## YCd3Ni4GeAu12 (space group P-6m2)
ML-DFT (r2SCAN) results
magnetisation: 0.018 T